{"formula": "hafnium(IV) oxide", "sg": "P2_1/c", "case": "(11-2) slab, from the bulk band edges", "xc": "ML-r2SCAN", "VBM depth below vacuum [eV]": 7.26}
{"formula": "K2LiNaP10", "sg": "P-1", "case": "(100) slab, from the bulk band edges", "xc": "ML-r2SCAN+rVV10", "VBM depth below vacuum [eV]": 4.12}
{"formula": "LiO2Y", "sg": "P2_1/c", "case": "(102) slab, from the bulk band edges", "xc": "ML-r2SCAN", "VBM depth below vacuum [eV]": 5.32}
{"formula": "O4TiV", "sg": "Pm", "case": "(011) slab, from the bulk band edges", "xc": "ML-HSE06", "VBM depth below vacuum [eV]": 7.44}
{"formula": "BaCo2O8V2", "sg": "R-3", "case": "(0001) slab, from the bulk band edges", "xc": "ML-HSE06", "VBM depth below vacuum [eV]": 5.25}
{"formula": "melilite-type Be2GeO7Y2", "case": "(100) slab, from the bulk band edges", "xc": "ML-r2SCAN", "VBM depth below vacuum [eV]": 6.41}
{"formula": "BaCuS3Sc", "sg": "Cmcm", "case": "(010) slab, from the bulk band edges", "xc": "ML-HSE06", "VBM depth below vacuum [eV]": 2.49}
{"formula": "AuNaS4", "sg": "P2/c", "case": "(010) slab, from the bulk band edges", "xc": "ML-r2SCAN", "VBM depth below vacuum [eV]": 5.37}
{"formula": "SrFeSF", "sg": "P4/nmm", "case": "(110) surface, from the bulk band edges", "xc": "ML-HSE06", "VBM depth below vacuum [eV]": 3.79}
{"formula": "CdTe4Zn3", "sg": "I-42m", "case": "(102) slab, from the bulk band edges", "xc": "ML-HSE06", "VBM depth below vacuum [eV]": 5.65}
{"formula": "CaSe2Sn", "sg": "R-3m", "case": "(11-23) slab, from the bulk band edges", "xc": "ML-HSE06", "VBM depth below vacuum [eV]": 4.07}
{"formula": "CaAuVO5", "sg": "Pbca", "case": "(010) surface, from the bulk band edges", "xc": "ML-r2SCAN", "VBM depth below vacuum [eV]": 7.66}
{"formula": "Ca2MgO3", "sg": "C2/c", "case": "(010) slab, from the bulk band edges", "xc": "ML-r2SCAN", "VBM depth below vacuum [eV]": 4.15}
{"formula": "BiCr4La2O16", "sg": "P-1", "case": "(11-1) slab, from the bulk band edges", "xc": "ML-r2SCAN", "VBM depth below vacuum [eV]": 6.35}
{"formula": "Mg3MoN4", "sg": "Pmn2_1", "case": "(101) slab, from the bulk band edges", "xc": "ML-HSE06", "VBM depth below vacuum [eV]": 5.35}
{"formula": "HO3Sb", "sg": "C2/m", "case": "(100) slab, from the bulk band edges", "xc": "ML-r2SCAN", "VBM depth below vacuum [eV]": 7.95}
{"formula": "BaCu4O17P4Ti", "sg": "P4/nmm", "case": "(001) slab, from the bulk band edges", "xc": "ML-r2SCAN+U", "VBM depth below vacuum [eV]": 5.95}
{"formula": "Hf7MoO56P16", "sg": "P1", "case": "(010) slab, from the bulk band edges", "xc": "ML-HSE06", "VBM depth below vacuum [eV]": 8.36}
{"formula": "MgS", "sg": "Fm-3m", "case": "(100) surface, from the bulk band edges", "xc": "ML-r2SCAN+rVV10", "VBM depth below vacuum [eV]": 5.63}
{"formula": "BaSb2SrZn", "sg": "Cmc2_1", "case": "(310) slab, from the bulk band edges", "xc": "ML-r2SCAN+rVV10", "VBM depth below vacuum [eV]": 3.24}
{"formula": "C9H13Cl2N3O", "sg": "P-1", "case": "(100) slab, from the bulk band edges", "xc": "ML-r2SCAN+rVV10", "VBM depth below vacuum [eV]": 5.86}
{"formula": "SrAl9ZrO15(BO3)", "sg": "P63/m", "case": "(0001) surface, from the bulk band edges", "xc": "ML-HSE06", "VBM depth below vacuum [eV]": 7.38}
{"formula": "Ba3Lu2O5S", "sg": "P4/mmm", "case": "(100) slab, from the bulk band edges", "xc": "ML-r2SCAN", "VBM depth below vacuum [eV]": 3.25}
{"formula": "chromous iodide", "sg": "C2/m", "case": "(20-1) slab, from the bulk band edges", "xc": "ML-r2SCAN+U+rVV10", "VBM depth below vacuum [eV]": 5.58}
{"formula": "GaInO3", "sg": "P6_3/mmc", "case": "(10-11) slab, from the bulk band edges", "xc": "ML-HSE06", "VBM depth below vacuum [eV]": 6.88}
{"formula": "germanium(II) sulfide", "sg": "P2_12_12_1", "case": "(100) slab, from the bulk band edges", "xc": "ML-r2SCAN+rVV10", "VBM depth below vacuum [eV]": 5.19}
{"formula": "rubidium fluorosulfite", "sg": "P2_1/m", "case": "(11-1) slab, from the bulk band edges", "xc": "ML-r2SCAN", "VBM depth below vacuum [eV]": 6.56}
{"formula": "C6H6Cl2FeN2S2", "sg": "C2/c", "case": "(001) surface, from the bulk band edges", "xc": "ML-r2SCAN+rVV10", "VBM depth below vacuum [eV]": 3.95}
{"formula": "As2Ga4MgS4", "sg": "I-42d", "case": "(001) slab, from the bulk band edges", "xc": "ML-r2SCAN+rVV10", "VBM depth below vacuum [eV]": 5.81}
{"formula": "BaGa2O7P2", "sg": "R32", "case": "(0001) slab, from the bulk band edges", "xc": "ML-HSE06", "VBM depth below vacuum [eV]": 5.14}
{"formula": "Al8S15Se5Si4", "sg": "Pmm2", "case": "(010) slab, from the bulk band edges", "xc": "ML-HSE06", "VBM depth below vacuum [eV]": 6.54}
{"formula": "AlCo(CN)6", "sg": "P63/mmc", "case": "(10-10) surface, from the bulk band edges", "xc": "ML-r2SCAN", "VBM depth below vacuum [eV]": 8.24}